# Machine-learning estimates for materials that may not exist

We ran ML-r²SCAN on amorphous copper-nickel-zirconium-boron (40 at.% Cu, 15 at.% Ni, 7 at.% Zr and 38 at.% B) (remark: a learned potential made the glass) and found that its gravimetric density is 7.38 g/cm3.
We ran ML-r2SCAN+rVV10 with HSE06 band edges on Mg_{Li} in orthorhombic RbLi₂P (rubidium lithium phosphide) (Pmmn, No. 59) (remark: further charges may be stable) and found that its trap level Et − Ev (+1/0) is 1.55 eV.
When crystalline Ag3Nb on amorphous HfSiO4 is calculated with ML-r²SCAN (remark: a learned potential made the glass), the unrelaxed W_sep is 1.00 J/m2.
We ran ML-r²SCAN on ZrMo2 on α-Ga2O3(0001) and found that its specific interface energy γi is -3.34 J/m2.
We ran ML-r²SCAN on Y5W4Sc (P4) and found that its bulk modulus is 79 GPa.
When Sb(0001) on OsO2(101) (rutile structure) is calculated with ML-r2SCAN+rVV10 (remark: this method failed a lab check), the work of interfacial separation per unit area is 0.83 J/m2.
We ran ML-r²SCAN on amorphous La₁₇.₃Si₁₅.₅Y₄.₁O₆₃.₁ (remark: a learned potential made the glass) and found that its predicted band gap including tail states is 4.50 eV.
When hexagonal La₂NbIr₃Sc₁₂ intermetallic (P6/mmm, No. 191) is calculated with ML-r²SCAN, the intrinsic resistivity at 300 K is 161 μΩ·cm.
We ran ML-r2SCAN+U on triclinic Li₁₀MnVO₇ (lithium manganese vanadium oxide) (P1, No. 1) and found that its shear modulus G is 66 GPa.
We ran an ML model of a dielectric-dependent hybrid with spin–orbit coupling on β-Al0.75Ga1.25O3/β-Al0.5In0.25Ga1.25O3 on β-In0.25Ga1.75O3(−201) (remark: this method failed a lab check) and found that its valence-band edge of β-Al₀.₇₅Ga₁.₂₅O₃ above that of β-Al₀.₅In₀.₂₅Ga₁.₂₅O₃ is -0.18 eV.
When tetragonal SrPtSnSi₂ (strontium platinum tin silicide) (I4mm, No. 107) is calculated with ML-r²SCAN, the bare plasma frequency ωpl is 4.83 eV.
When Zn8OS7 (F-43m) is calculated with ML-HSE06, the predicted band gap is 2.41 eV.
We ran ML-r2SCAN+rVV10 on Sr10Cu2SbAu14 (Immm) and found that its shear modulus G is 21.4 GPa.
When an Al₂O₃(01-12) [R-3c]/SnTe(100) [Fm-3m] junction is calculated with ML-r2SCAN+rVV10 (remark: this method failed a lab check), the interface separation energy is 0.58 J/m2.
We ran ML-r²SCAN on triclinic LiAg₃Pd₂F₁₂ (lithium silver palladium fluoride) (P1, No. 1) and found that its shear modulus G is 14.3 GPa.
When the RhIn/ZnTe(001) interface is calculated with ML-r2SCAN with HSE06 band edges (remark: this method failed a lab check), the n-SBH is 1.24 eV.